These calculated values have been blurred a little, so none is exact.

With approximate HSE, the pair binding energy (Fermi energy at the valence band edge, energy released on pairing) for a complex of a vacancy on the La sublattice and Si incorporated on the Al sublattice in rhombohedral perovskite LaAlO$_{3}$ (remark: the host may rearrange around Si_Al–v_La(+2); a lower state of Si_Al–v_La(+2) may be missing) is about -0.20 eV.
With approximate HSE, the pair binding energy (Al$_\text{Zr}^{-}$ + F$_\text{O}^{+}$ -> (Al$_\text{Zr}$–F$_\text{O}$)$^{0}$, energy released on pairing) for Al on Zr's site next to F on O's site in monoclinic ZrO2 (P21/c) is 0.91 eV.
Density functional theory with approximate HSE puts the pair binding energy (Fermi energy at mid-gap, energy released on pairing) for Sn on Si's site next to interstitial N in diamond cubic Si (Fd-3m) at about 0.82 eV.
Next is a complex of N incorporated on the As sublattice and B incorporated on the Ga sublattice in ZB GaAs (remark: B_Ga–N_As(-2) has rearranged away from the named sites), where approximate HSE puts the pair binding energy (B$_\text{Ga}^{0}$ + N$_\text{As}^{0}$ + 2 e⁻ -> (B$_\text{Ga}$–N$_\text{As}$)$^{2-}$, energy released on pairing) at 0.5 eV.
For a complex of a vacancy on the Be sublattice and F incorporated on the O sublattice in bromellite (BeO), we find the approximate HSE pair binding energy (Fermi energy at the valence band edge, energy released on pairing) to be -0.10 eV.
The pair binding energy (Fermi energy at mid-gap, energy released on pairing) that approximate HSE assigns to a complex of the vacancy and a substitutional Au atom in Si-I is about 3.92 eV.
